Surrogate-model predictions

compound  theory  remark  work of separation [J/m²]
Cr(110) on CaMoO4(001) (scheelite structure)  surrogate r2SCAN+rVV10  this method failed a lab check: a work of adhesion's change between two substrates  1.86
cubic ZrRu(100) grown on cubic RbBr(100)  surrogate r2SCAN+rVV10  this method failed a lab check: work of separation  0.7